| Formula | Space group | Case | Theory | Remark | Result |
|---|---|---|---|---|---|
| a-Ti₀.₈Zn₀.₂O₁.₈/monolayer WS₂ | - | - | ML-r²SCAN with hybrid band edges | a learned potential made the glass; this method failed a lab check | conduction band discontinuity (Ti₀.₈Zn₀.₂O₁.₈ minus WS₂) 0.3 eV |
| BaS (barium sulfide) | No. 225 | chlorine substitutional on sulfur | ML-r²SCAN+rVV10 with HSE06 band edges | further charges may be stable | donor level (+/0) above Ev 3.1 eV |
| BaSrTe₆P₂ | No. 8 | - | ML-r²SCAN+rVV10 | - | κL (avg., isotopically pure, 300 K, r2SCAN-BTE) 0.5 W/(m·K) |
| Tl2CuCeCl8 | P-1 | - | ML-HSE | - | predicted Eg 1.6 eV |
| (0001) Gd(SH)S surface | No. 166 | - | ML-r²SCAN+rVV10 | - | specific surface energy 0.2 J/m² |
| tetragonal ZrH₂(101)/cubic LuNiSb(110) contact | - | - | ML-r²SCAN+rVV10 with HSE06 band edges | this method failed a lab check | Schottky barrier to the conduction band 0.1 eV |
| Bi₂Se₂O homobilayer | - | - | ML-r²SCAN+rVV10 | this method failed a lab check | reversible work of separation per unit interface area 0.32 J/m² |
| orthorhombic SiS₂(010)/cubic InP(110) heterojunction | - | - | ML-r²SCAN+rVV10 with HSE06 band edges | - | barrier height for holes going from SiS₂ to InP -1.6 eV |